These calculated values have been blurred a little, so none is exact

crystal; symmetry; case; theory; remark; result
2H-tungsten diselenide; -; v_W-Nb_W associate; approximate hybrid DFT (HSE06); -; double acceptor level (-/2-) above Ev 0.59 eV
HfSiO4; I41/amd; F on O's site next to N on O's site; approximate hybrid DFT (HSE06); "F_O–N_O(+5) may not be converged; the host may rearrange around F_O–N_O(+5)"; transition level (5+/3+) above Ev 0.93 eV
C (carbon); #227; Hᵢ migration, diamond-cubic, q = +1; approximate hybrid DFT (HSE06); -; three-dimensional migration energy 0.79 eV
Si₂N₂O (disilicon dinitride oxide); #36; Hfᵢ migration, orthorhombic, q = +2, unpaired electrons: 2; approximate hybrid DFT (HSE06); -; migration energy (Em) parallel to [0 0 1] 1.07 eV
cuprite (cuprous oxide); -; Zn_Cu-Cl_O associate; approximate hybrid DFT (HSE06); Cl_O–Zn_Cu(+2) is lower with its parts further apart; double donor level (2+/+) above Ev 0.19 eV
bixbyite indium oxide; #206; Zn_In-N_O associate; approximate hybrid DFT (HSE06); -; Eb (EF = Ev + Eg/2, > 0 is attractive) 2.65 eV
monoclinic hafnium oxide; -; Sn_Hf; approximate hybrid DFT (HSE06); -; donor level (+/0) above Ev 0.1 eV
Si (silicon); -; Siᵢ-Zn_Si associate; approximate hybrid DFT (HSE06); "Zn_Si–Si_i(+2) has rearranged away from the named sites; Zn_Si–Si_i(+1) has rearranged away from the named sites"; double donor level (2+/+) above Ev 0.55 eV
SnO (tin monoxide); #129; Crᵢ migration, tetragonal, q = +1, unpaired electrons: 3; approximate DFT (r2SCAN); "If the spin changes on the way, to 5 unpaired electrons, the barrier in r2SCAN could be as low as 1.24 eV; If the spin changes on the way, to 5 unpaired electrons, the barrier in HSE06 could be as low as 1.06 eV"; E_mig within the (0 0 1) plane 2.02 eV
α-alumina; #167; Zn_Al-Si_Al associate; approximate hybrid DFT (HSE06); -; Eb (neutral pair from neutral constituents, > 0 is attractive) 6.9 eV
monoclinic zirconia; -; Hᵢ-Y_Zr associate; approximate hybrid DFT (HSE06); -; Eb (Y_Zr (q = 0) + Hᵢ (q = +1) ⇌ (Y_Zr–Hᵢ) (q = +1), > 0 is attractive) 0.67 eV
InGaZnO4; P2/m; Mg on Zn's site next to a vacancy of O, an ordered alloy; approximate hybrid DFT (HSE06); -; Eb (Mg_Zn (q = 0) + v_O (q = +2) ⇌ (Mg_Zn–v_O) (q = +2), > 0 is attractive) -0.86 eV
MgO (magnesium oxide); -; v_Mg-Li_Mg associate; approximate hybrid DFT (HSE06); -; Eb (Li_Mg (q = -1) + v_Mg (q = -1) ⇌ (Li_Mg–v_Mg) (q = -2), > 0 is attractive) -0.39 eV
cubic Sc2O3; Ia-3; Si on Sc's site next to a vacancy of Sc; approximate hybrid DFT (HSE06); "the host may rearrange around Si_Sc–v_Sc(+3); the host may rearrange around v_Sc(+2); a lower state of v_Sc(+2) may be missing"; Eb (Fermi level at the host's own trapped hole's level, > 0 is attractive) 0.98 eV
4H-silicon carbide; -; Cᵢ-Si_C associate; approximate hybrid DFT (HSE06); Si_C–C_i(+2) has rearranged away from the named sites; Eb (EF = Ev + Eg/2, > 0 is attractive) 2.68 eV
indium gallium arsenide (InGaAs₂); #115; Taᵢ migration, ordered zinc-blende, q = +2, unpaired electrons: 1; approximate DFT (r2SCAN); The search reached its limit of time before it had tried every likely hop, so a lower path is likelier than usual; E_mig within the (0 0 1) plane 1.3 eV
hexagonal lanthanum oxide; -; Si_La-Al_La associate; approximate hybrid DFT (HSE06); -; Eb (Al_La (q = +1) + Si_La (q = +1) ⇌ (Al_La–Si_La) (q = +2), > 0 is attractive) -0.09 eV
AlN (aluminum nitride); -; S_N-O_N associate; approximate hybrid DFT (HSE06); at or just beyond a band edge in HSE06; acceptor level (0/-) above Ev 6.23 eV
h-BN; P63/mmc; Mg on B's site next to a vacancy of B; approximate hybrid DFT (HSE06); "Mg_B–v_B(0) can rearrange into a lower defect; Mg_B–v_B(0) has rearranged away from the named sites; Mg_B–v_B(-1) has rearranged away from the named sites; Mg_B–v_B can rearrange into a lower defect"; acceptor level (0/-) above Ev 2.28 eV
ZnTe; F-43m; P migration by the vacancy mechanism, zinc-blende, on Te's site, paired with a vacancy of Te, charge +1; approximate DFT (r2SCAN); -; three-dimensional migration energy 2.31 eV
zinc-blende InP; F-43m; Mg on In's site next to a vacancy of P; approximate hybrid DFT (HSE06); -; Eb (Mg_In (q = -1) + v_P (q = +3) ⇌ (Mg_In–v_P) (q = +2), > 0 is attractive) 1.41 eV
hexagonal germanium dioxide; -; v_Ge; approximate hybrid DFT (HSE06); "v_Ge(-4) may not be converged; v_Ge can rearrange into a lower defect"; transition level (2-/4-) above Ev 4.21 eV
α-quartz silica; -; Mg_Si-Ga_Si associate; approximate hybrid DFT (HSE06); Ga_Si–Mg_Si(-3) may not be converged; triple acceptor level (2-/3-) above Ev 5.08 eV
HfZrO₄ (HZO); #7; N_O-C_O associate, an ordered alloy; approximate hybrid DFT (HSE06); "C_O–N_O(+5) may not be converged; the host may rearrange around C_O(+6); C_O(+6) may not be converged; a level of C_O–N_O may be missing"; Eb (C_O (q = +6) + N_O (q = -1) ⇌ (C_O–N_O) (q = +5), > 0 is attractive) 2.6 eV
BeO (beryllium oxide); #186; Agᵢ migration, wurtzite, q = 0, unpaired electrons: 1; approximate hybrid DFT (HSE06); -; E_mig within the (0 0 1) plane 1.11 eV
TiO₂ (titanium dioxide); #141; Naᵢ migration, anatase, q = +1; approximate DFT (r2SCAN); -; three-dimensional migration energy 0.29 eV
GaP (gallium phosphide); -; Te_P-O_P associate; approximate hybrid DFT (HSE06); -; Eb (p-type limit, EF = Ev, > 0 is attractive) 0.17 eV
GaAs (gallium arsenide); -; v_As-Cu_Ga associate; approximate hybrid DFT (HSE06); v_As can rearrange into a lower defect; Eb (Cu_Ga (q = -2) + v_As (q = +1) ⇌ (Cu_Ga–v_As) (q = -1), > 0 is attractive) 1.24 eV
beta-silicon nitride; #176; Oᵢ-v_Si associate; approximate hybrid DFT (HSE06); "v_Si–O_i(+2) can rearrange into a lower defect; v_Si–O_i(0) can rearrange into a lower defect; v_Si–O_i can rearrange into a lower defect"; transition level (2+/0) below Ec 4.91 eV
beta-gallium oxide; -; Hf_Ga-Ca_Ga associate; approximate hybrid DFT (HSE06); -; Eb (Ca_Ga (q = -1) + Hf_Ga (q = +1) ⇌ (Ca_Ga–Hf_Ga) (q = 0), > 0 is attractive) 0.54 eV
2H-tungsten disulfide; #194; Nb_W-N_S associate; approximate hybrid DFT (HSE06); -; Eb (N_S (q = -1) + Nb_W (q = -1) ⇌ (N_S–Nb_W) (q = -2), > 0 is attractive) -0.13 eV
ZnO (zinc oxide); -; Liᵢ-Ag_Zn associate; approximate hybrid DFT (HSE06); -; Eb (Ag_Zn (q = 0) + Liᵢ (q = +1) ⇌ (Ag_Zn–Liᵢ) (q = +1), > 0 is attractive) 0.83 eV